Rough figures, taken from calculations and perturbed at random.

In the case of the Ru(Tl) alloy at 450 K, the ΔG$_{seg}$ (bulk → GB) from approximate r2SCAN is about -1.09 eV.
Note that the approximate HSE06 E$_{CBM}$ - E(0/-) for a vacancy–Zn defect pair (V$_{In}$–Zn$_{In}$) in bixbyite In$_{2}$O$_{3}$ (Ia$\bar{3}$, no. 206) (remark: the host may rearrange around Zn_In–v_In(0)) is 0.15 eV.
The approximate r2SCAN E(4-/5-) - E$_{VBM}$ for an O–vacancy defect pair (O$_{i}$–V$_{Si}$) in β-Si$_{3}$N$_{4}$ (remark: v_Si–O_i(-4) may not be converged; the host may rearrange around v_Si–O_i(-5); v_Si–O_i(-5) may not be converged; v_Si–O_i can rearrange into a lower defect) is 3.02 eV.
Next is 1L-MgBr$_{2}$/1L-SnSe$_{2}$, where approximate r2SCAN+rVV10 with HSE06 band edges puts the electron barrier from SnSe$_{2}$ into MgBr$_{2}$ at 2.88 eV.
System: a B–B defect pair (B$_{C}$–B$_{C}$) in C (Fd$\bar{3}$m, no. 227); functional: approximate r2SCAN; E(-/2-) - E$_{VBM}$: about 1.99 eV.
If you need the migration energy barrier E$_{m}$ parallel to the (0 0 1) plane for V$_{Si}$-mediated As$_{Si}$ diffusion in 4H-SiC (q=-2, unpaired electrons: 1), approximate r2SCAN gives about 2.77 eV.
